ML-DFT (r2SCAN) predicts that CdSe (F$\bar{4}$3m, #216) has an electronic permittivity by r2SCAN of 6.60.